- cubic BaF₂(110)/tetragonal Ba₃In₂O₆(001): ML-r2SCAN+rVV10 with HSE06 band edges valence band lineup (BaF₂ measured from Ba₃In₂O₆) -3.65 eV
- rhombohedral Cs₂O(0001)/tetragonal Ba₂ZrO₄(001): ML-r2SCAN+rVV10 with HSE06 band edges valence band lineup (Cs₂O measured from Ba₂ZrO₄) 2.54 eV
- Fm-3m SrTe(100) on Pmn21 Cu3PSe4(110): ML-r2SCAN+rVV10 with HSE06 band edges valence band lineup (SrTe measured from Cu₃PSe₄) 0.05 eV
- chalcopyrite CuAlTe₂(110)/cubic Si(110), fit 2: ML-r2SCAN+rVV10 with HSE06 band edges valence band lineup (CuAlTe₂ measured from Si) -0.29 eV
- P-421m BaTe3(100) on P42/nmc ZrO2(100): ML-r2SCAN+rVV10 with HSE06 band edges valence band lineup (BaTe₃ measured from ZrO₂) 2.52 eV
- cubic PbSe(100)/cubic SrTe(100): ML-r2SCAN+rVV10 with HSE06 band edges valence band lineup (PbSe measured from SrTe) 0.59 eV
- M'-GdTaO₄(010)/tetragonal CuAlS₂(110): ML-r2SCAN+rVV10 with HSE06 band edges (remark: 4f levels left out) valence band lineup (GdTaO₄ measured from CuAlS₂) -3.15 eV
- trigonal HfS₂(0001)/hexagonal PbI₂(0001) [4H polytype]: ML-r2SCAN+rVV10 with HSE06 band edges valence band lineup (HfS₂ measured from PbI₂) -0.30 eV